Estimates for ideal, clean interfaces

When Fm-3m HoN(100) on I41/a BaMoO4(001) is calculated with estimated r2SCAN+rVV10, the work of separation is 0.75 J m-2. We ran estimated r2SCAN+rVV10 on the orthorhombic RuB₂(110)/orthorhombic CsO(011) interface (remark: this method failed a lab check: work of separation) and found that its work of separation is 0.7 J m-2. When Pm-3m LiTl(100) on R-3c NdAlO3(01-12) is calculated with estimated r2SCAN+rVV10 (remark: this method failed a lab check: work of separation), the work of separation is 1.37 J m-2. When the cubic Nb₃Sn(110)/cubic RbI(110) interface is calculated with estimated r2SCAN+rVV10 (remark: this method failed a lab check: work of separation), the work of separation is 0.75 J m-2. We ran estimated r2SCAN+rVV10 on the orthorhombic PtGe(001)/CsCl-type HoHg(110) interface and found that its work of separation is 2.49 J m-2. We ran estimated r2SCAN+rVV10 on the trigonal CaMg₂N₂(101̄1)/tetragonal TlInTe₂(110) interface and found that its work of separation is 0.61 J m-2. When the rock-salt InTe(100)/B2 TbMg(100) interface is calculated with estimated r2SCAN+rVV10, the work of separation is 2.21 J m-2. We ran estimated r2SCAN+rVV10 on the trigonal Mg₃Nb₆O₁₁(101̄0)/rhombohedral LaCuO₂(011̄2) interface and found that its work of separation is 1.89 J m-2. We ran estimated r2SCAN+rVV10 on I4/mcm TlInTe2(211) on I-42d AgAlSe2(101) and found that its work of separation is 0.58 J m-2. When P-31m SrSb2O6(11-20) on P63/mmc LiO(0001) is calculated with estimated r2SCAN+rVV10, the work of separation is 0.99 J m-2. We ran estimated r2SCAN+rVV10 on a Be(0001) coating on O-terminated delafossite-structured PdCoO₂(0001) (remark: this method has passed no lab check, and failed one on pairs that react) and found that its work of separation is 3.67 J m-2. We ran estimated r2SCAN+rVV10 on a CuZn(110) coating on Y-terminated aluminium diboride-structured YB₂(112̄1) (remark: this method has passed no lab check, and failed one on pairs that react) and found that its work of separation is 2.08 J m-2. We ran estimated r2SCAN+rVV10 on the cubic KBr(110)/orthorhombic LaInO₃(100) interface and found that its work of separation is 0.48 J m-2. We ran estimated r2SCAN+rVV10 on Fd-3m YNi2(110) on Pbcn Rh2S3(001) (remark: this method failed a lab check: work of separation) and found that its work of separation is 3.41 J m-2. When a Rh(111) coating on Mo-terminated A15-structured Mo₃Si(001) is calculated with estimated r2SCAN+rVV10 (remark: this method has passed no lab check, and failed one on pairs that react), the work of separation is 4.37 J m-2. When R-3 CaPdF6(01-12) on Fd-3m ZnAl2O4(111) is calculated with estimated r2SCAN+rVV10, the work of separation is 1.94 J m-2. When the cubic RuAl(111)/fcc Pb(100) interface is calculated with estimated r2SCAN+rVV10, the work of separation is 2.83 J m-2. We ran estimated r2SCAN+rVV10 on Pm-3n Nb3Sn(111) on P-3m1 SrMg2As2(0001) (remark: this method failed a lab check: work of separation) and found that its work of separation is 2.18 J m-2. We ran estimated r2SCAN+rVV10 on the orthorhombic Ag₅SbS₄(010)/rhombohedral Sb₂Te₃(0001) interface and found that its work of separation is 0.28 J m-2. When the trigonal Ta₂C(0001)/hexagonal VB₂(101̄1) interface is calculated with estimated r2SCAN+rVV10, the work of separation is 5.19 J m-2. We ran estimated r2SCAN+rVV10 on the trigonal Co₂AlSi₂(011̄1)/hexagonal Zr(0001) interface and found that its work of separation is 3.94 J m-2. We ran estimated r2SCAN+rVV10 on the rhombohedral PdCoO₂(0001)/palmierite-type Sr₃V₂O₈(0001) interface (remark: this method failed a lab check: work of separation) and found that its work of separation is 1.36 J m-2. We ran estimated r2SCAN+rVV10 on I41md TaP(101) on Fm-3m VN(100) and found that its work of separation is 1.68 J m-2. We ran estimated r2SCAN+rVV10 on the orthorhombic Hf₃AlN(001)/hexagonal MnBi(101̄0) interface and found that its work of separation is 1.83 J m-2. We ran estimated r2SCAN+rVV10 on the rhombohedral BaTiF₆(011̄2)/cubic BeSe(100) interface and found that its work of separation is 0.8 J m-2. We ran estimated r2SCAN+rVV10 on the orthorhombic Y₃TaO₇(100)/tetragonal AlInAs₂(100) [zincblende (110)] interface and found that its work of separation is 1.04 J m-2. When the bcc W(100)/orthorhombic LaRh(010) interface is calculated with estimated r2SCAN+rVV10, the work of separation is 3.08 J m-2. We ran estimated r2SCAN+rVV10 on the hexagonal MoC(112̄0)/antiperovskite Sr₃BiN(110) interface (remark: this method failed a lab check: work of separation) and found that its work of separation is 1.45 J m-2. We ran estimated r2SCAN+rVV10 on the hexagonal Tm(101̄1)/hexagonal K₃Bi(101̄0) interface (remark: this method failed a lab check: work of separation) and found that its work of separation is 0.79 J m-2. When the trigonal CaZn₂P₂(0001)/orthorhombic Ta₃N₅(001) interface is calculated with estimated r2SCAN+rVV10, the work of separation is 1.41 J m-2. When a Ta(110) coating on Ca-terminated orthorhombic perovskite-structured CaZrO₃(010) is calculated with estimated r2SCAN+rVV10 (remark: this method failed a lab check: a work of adhesion's change between two substrates), the work of separation is 1.68 J m-2. When the hexagonal CdSe(0001)A/antifluorite Li₂O(111) interface is calculated with estimated r2SCAN+rVV10, the work of separation is 0.37 J m-2.